Task: estimate the ML-r2SCAN+rVV10 with HSE06 band edges result for a ZrTe₂(0001) contact to BaPdS₂(110) (remark: this method failed a lab check).
Answer: electron barrier 0.67 eV

Task: estimate the ML-r2SCAN+rVV10 with HSE06 band edges result for a bcc W(110) contact to SrS(100) (remark: this method failed a lab check).
Answer: electron barrier 0.38 eV

Task: estimate the ML-r2SCAN+rVV10 with HSE06 band edges result for a Ti₆O(0001) contact to Hg₃Nb₆S₁₁(0001) (P-3m1) (remark: this method failed a lab check).
Answer: electron barrier 0.18 eV

Task: estimate the ML-r2SCAN+rVV10 with HSE06 band edges result for an IrGe(011) contact to LiTa₃O₈(010) (remark: this method failed a lab check).
Answer: electron barrier 0.78 eV

Task: estimate the ML-r2SCAN+rVV10 with HSE06 band edges result for a W₂B(001) contact to Bi₂Se₃O₁₀(110) (remark: this method failed a lab check).
Answer: electron barrier 1.74 eV

Q: What does ML-r2SCAN+rVV10 with HSE06 band edges give for a Fe₃Al(110) contact to cubic LaAlO₃(110) (remark: this method failed a lab check)?
A: The electron barrier is 0.84 eV.

Q: What does ML-r2SCAN+rVV10 with HSE06 band edges give for a Ba₂Nb₅O₉(001) contact to BaAgSb(10-10), fit 2 (remark: this method failed a lab check)?
A: The electron barrier is 0.23 eV.

Q: What does ML-r2SCAN+rVV10 with HSE06 band edges give for a TaSe₃(10-1) contact to Na₂Se(111) (remark: this method failed a lab check)?
A: The electron barrier is 2.58 eV.

Task: estimate the ML-r2SCAN+rVV10 with HSE06 band edges result for a Zr₂Se(100) contact to Bi₂Te₂S(0001) (remark: this method failed a lab check).
Answer: electron barrier -0.73 eV

Q: What does ML-r2SCAN+rVV10 with HSE06 band edges give for a hexagonal Co(10-10) contact to CaCd₂As₂(0001) (remark: this method failed a lab check)?
A: The electron barrier is 0.41 eV.

Task: estimate the ML-r2SCAN+rVV10 with HSE06 band edges result for an YRh₂(110) contact to cubic C(110) (remark: this method failed a lab check).
Answer: electron barrier 4.18 eV

Task: estimate the ML-r2SCAN+rVV10 with HSE06 band edges result for an Ag(111) contact to Gd₂O₃(110) (remark: this method failed a lab check; 4f levels left out).
Answer: electron barrier 2.47 eV

Task: estimate the ML-r2SCAN+rVV10 with HSE06 band edges result for a VB(010) contact to MgSiAs₂(110) (remark: this method failed a lab check).
Answer: electron barrier 0.82 eV

Task: estimate the ML-r2SCAN+rVV10 with HSE06 band edges result for an AuSn(0001) contact to MgGeP₂(001) (remark: this method failed a lab check).
Answer: electron barrier 1.23 eV

Q: What does ML-r2SCAN+rVV10 with HSE06 band edges give for I4/mmm In(101) on F-43m AlSb(110) (remark: this method failed a lab check)?
A: The electron barrier is 1.08 eV.

Task: estimate the ML-r2SCAN+rVV10 with HSE06 band edges result for a BaPd(010) contact to Ba₃W₂O₉(01-12) (remark: this method failed a lab check).
Answer: electron barrier 0.40 eV

Q: What does ML-r2SCAN+rVV10 with HSE06 band edges give for a Mo(110) contact to MgSe₂(100) (remark: this method failed a lab check)?
A: The electron barrier is 1.62 eV.

Task: estimate the ML-r2SCAN+rVV10 with HSE06 band edges result for a monoclinic MoO₂(010) contact to Si₃Ge(112) [diamond structure (110)] (remark: this method failed a lab check).
Answer: electron barrier 0.40 eV

Q: What does ML-r2SCAN+rVV10 with HSE06 band edges give for Fm-3m Ag(100) on I41/amd TbPO4(100) (remark: this method failed a lab check; 4f levels left out)?
A: The electron barrier is 3.38 eV.

Task: estimate the ML-r2SCAN+rVV10 with HSE06 band edges result for Pm-3m ErMg(111) on P63/mmc MoS2(0001) (remark: this method failed a lab check; 4f levels left out).
Answer: electron barrier 0.53 eV

Task: estimate the ML-r2SCAN+rVV10 with HSE06 band edges result for a hexagonal C(0001) contact to YOF(0001) (remark: this method failed a lab check).
Answer: electron barrier 3.66 eV

Q: What does ML-r2SCAN+rVV10 with HSE06 band edges give for a VTc(110) contact to ZnRh₂O₄(110) (remark: this method failed a lab check)?
A: The electron barrier is 1.27 eV.

Q: What does ML-r2SCAN+rVV10 with HSE06 band edges give for a Ni₂In₃(0001) contact to CdP₂(100) (remark: this method failed a lab check)?
A: The electron barrier is 1.11 eV.

Task: estimate the ML-r2SCAN+rVV10 with HSE06 band edges result for Pm-3m YbPd(110) on F-43m BAs(110) (remark: this method failed a lab check).
Answer: electron barrier 1.36 eV

Task: estimate the ML-r2SCAN+rVV10 with HSE06 band edges result for P6/mmm TaB2(10-11) on P4/nmm LaSF(001) (remark: this method failed a lab check).
Answer: electron barrier -0.19 eV

Task: estimate the ML-r2SCAN+rVV10 with HSE06 band edges result for a Ni₃Si(100) contact to Tl₂PtCl₆(110) (remark: this method failed a lab check).
Answer: electron barrier 0.26 eV

Q: What does ML-r2SCAN+rVV10 with HSE06 band edges give for a WC(10-10) contact to hexagonal GaN(11-20) (remark: this method failed a lab check)?
A: The electron barrier is 0.77 eV.

Task: estimate the ML-r2SCAN+rVV10 with HSE06 band edges result for Pm-3m HoRh(110) on P-62m SrP(10-10) (remark: this method failed a lab check; 4f levels left out).
Answer: electron barrier 0.21 eV

Q: What does ML-r2SCAN+rVV10 with HSE06 band edges give for a HoRh(100) contact to Zr₃GeO₈(001) (remark: this method failed a lab check; 4f levels left out)?
A: The electron barrier is 1.12 eV.

Q: What does ML-r2SCAN+rVV10 with HSE06 band edges give for a hexagonal Co(0001) contact to tetragonal HfO₂(100) (remark: this method failed a lab check)?
A: The electron barrier is 2.47 eV.

Task: estimate the ML-r2SCAN+rVV10 with HSE06 band edges result for a NbPd₃(112) contact to Bi₂Se₃(0001) (remark: this method failed a lab check).
Answer: electron barrier -0.74 eV

Task: estimate the ML-r2SCAN+rVV10 with HSE06 band edges result for a Mg(10-11) contact to hexagonal BN(0001) (remark: this method failed a lab check).
Answer: electron barrier 2.17 eV